Machine-learning estimates, not calculations

ML-predicted HSE06 hybrid DFT run on beta-Ga2O3, nitrogen–manganese complex (N_O–Mn_Ga) finished: pairing energy (Mn_Ga⁰ + N_O⁻ -> (Mn_Ga–N_O)⁻, energy released on pairing) = 0.07 eV
ML-HSE06 hybrid DFT run on α-quartz SiO2 [P3221], Ag on Si's site next to Ge on Si's site (remark: shallow levels aren't counted) finished: acceptor level (-/0) above E_v = 1.82 eV
ML-HSE06 hybrid DFT run on monoclinic HfO2 [P21/c, no. 14], fluorine–boron complex (F_i–B_Hf) finished: pairing energy (B_Hf⁻ + F_i⁰ -> (B_Hf–F_i)⁻, energy released on pairing) = 1.04 eV
ML-estimated r2SCAN meta-GGA run on rhombohedral YOF [R-3m, no. 166], diffusion of the La_Y-Va_Y complex, charge state -3 finished: migration barrier = 3.24 eV
surrogate HSE06 hybrid DFT run on zinc-blende SiGe [F-43m], K on Si's site next to Sb on Si's site, an ordered alloy (remark: shallow levels aren't counted) finished: donor level (0/+) below E_c = 0.88 eV
ML-HSE06 hybrid DFT run on theta-Al2O3, tungsten–iodine complex (W_Al–I_O) finished: pairing energy (Fermi level at the valence band maximum, energy released on pairing) = -1.58 eV
surrogate HSE06 hybrid DFT run on diamond cubic Si, copper–chlorine complex (Cu_i–Cl_i) finished: pairing energy (Cl_i⁺ + Cu_i⁺ -> (Cl_i–Cu_i)²⁺, energy released on pairing) = -0.06 eV
ML-estimated HSE06 hybrid DFT run on zinc-blende BAs, oxygen–gallium complex (O_As–Ga_As) (remark: shallow levels aren't counted) finished: double acceptor level (2-/-) above E_v = 1.57 eV
estimated HSE06 hybrid DFT run on 4H-SiC [P63mc], Te on C's site next to interstitial C finished: pairing energy (Te_C⁰ + C_i⁰ -> (Te_C–C_i)⁰, energy released on pairing) = 2.37 eV
ML-estimated HSE06 hybrid DFT run on alpha-quartz GeO2, hydrogen–magnesium complex (H_i–Mg_Ge) finished: pairing energy (neutral pair from neutral constituents, energy released on pairing) = 4.52 eV
estimated HSE06 hybrid DFT run on Sc2O3 [Ia-3], Fe migration by the interstitial mechanism, bixbyite, charge +3 finished: migration barrier = 1.67 eV
estimated HSE06 hybrid DFT run on wurtzite AlN [P63mc], As on Al's site next to Si on N's site finished: pairing energy (neutral pair from neutral constituents, energy released on pairing) = 2.85 eV
estimated r2SCAN meta-GGA run on TiO2 [I41/amd], Au migration by the interstitial mechanism, anatase, charge -1 finished: migration barrier = 0.99 eV
ML-estimated HSE06 hybrid DFT run on cubic Y2O3 [Ia-3], Cl on O's site next to interstitial H (remark: shallow levels aren't counted) finished: double acceptor level (2-/-) above E_v = 5.57 eV
ML-estimated HSE06 hybrid DFT run on zinc-blende GaAs [F-43m], P on Ga's site next to Zr on Ga's site finished: pairing energy (Fermi level in the middle of the gap, energy released on pairing) = -0.06 eV
surrogate HSE06 hybrid DFT run on ZnGaInO4 [P2/m, no. 10], oxygen–strontium complex (O_i–Sr_Ga), atomically ordered alloy finished: pairing energy (Sr_Ga⁻ + O_i²⁻ -> (Sr_Ga–O_i)³⁻, energy released on pairing) = -0.1 eV